Predictions of a model fitted to DFT (not simulated directly):

[ML-r2SCAN] Zn solute in Ag at 800 K: grain-boundary segregation free energy ΔG_seg = -0.1 eV
[ML-HSE06 with spin–orbit coupling] Si0.1875Ge0.8125/Si0.5Ge0.5 on Si0.90625Sn0.09375(001) (remark: this method failed a lab check): CBO (Si0.5Ge0.5 relative to Si0.1875Ge0.8125) = -0.2 eV
[an ML model of a learned potential] non-crystalline SiAsSbTeSe (atomic ratio Si:As:Sb:Te:Se = 14:28:29:14:15): volumetric mass density = 4.9 g cm⁻³
[ML-r2SCAN] amorphous Fe74P15Si7B4 (remark: a learned potential made the glass): formation energy = -0.1 eV per atom
[ML-r2SCAN] Na8Li2Lu2TiIn2O13 (space group Pmmn, orthorhombic) (remark: without LO-TO splitting): top zone-centre optical mode = 687 cm^-1
[ML-r2SCAN+rVV10] Ni7B3 (space group P63mc), (21-30) surface: specific surface energy = 2.9 J m-2
[ML-r2SCAN] Os2Rh3Fe (space group P2, monoclinic): ħω_p = 3.3 eV
[an ML model of a dielectric-dependent hybrid with spin–orbit coupling] β-(AlxY1−x)2O3 (x = 0.625)/β-(AlxGa1−x)2O3 (x = 0.25) heterostructure, (−201) orientation, at the in-plane lattice constant of β-In0.25Ga1.75O3 (remark: this method failed a lab check): CBO (β-Al0.5Ga1.5O3 relative to β-Al1.25Y0.75O3) = -1.6 eV
[ML-r2SCAN+rVV10] Si14H14O2Se2 (space group P-1, triclinic): CBM effective mass = 1.0 m_e
[ML-r2SCAN] Sc15Al5Bi9RuO45 (space group P-3m1, trigonal): hole eff. mass = 17 m_e
[an ML model of a dielectric-dependent hybrid with spin–orbit coupling] La0.5Bi0.5Al0.25Sc0.75O3/NaSbO3 heterostructure, (001) orientation, at the in-plane lattice constant of LaGaO3 (remark: this method failed a lab check): CBO (NaSbO3 relative to La0.5Bi0.5Al0.25Sc0.75O3) = -1.9 eV
[ML-rev-vdW-DF2] CuPdAu2S4 (space group P222, orthorhombic): estimated bandgap = 0.0 eV
[ML-DD-RSH-CAM] Ag3NbSe2S2 (space group Cmm2, orthorhombic), molybdenum dopant on a niobium site (Mo_Nb) (remark: further charges may be stable): E(0/1−) - E_VBM = 2.1 eV
[ML-r2SCAN+rVV10] amorphous S52Nb40Ga8 oxide (remark: a learned potential made the glass): volumetric mass density = 3.6 g cm⁻³
[ML-r2SCAN] Zn5AgPd6Pt4 (space group P-3m1, trigonal), neutral missing silver atom (v_Ag), at the Ag-rich extreme: defect formation enthalpy ΔH_f = 0.8 eV
[ML-r2SCAN] MgAl2CSe2 (space group Pc): optical dielectric constant calculated with r2SCAN = 5.7